# Values estimated by a neural network for known or invented materials

- Ga₃Rh in Cmcm, No. 63: ML-r²SCAN width of hyperbolic range 0.00 eV
- Sr₃Ca₂MgAu₁₀ in Pbam, No. 55: ML-r²SCAN width of hyperbolic range 0.00 eV
- Zr3La7Ge4 in C2/m: ML-r²SCAN width of hyperbolic range 0.00 eV
- Sc₂MoNi₃Al₃ in Amm2, No. 38: ML-r²SCAN width of hyperbolic range 0.00 eV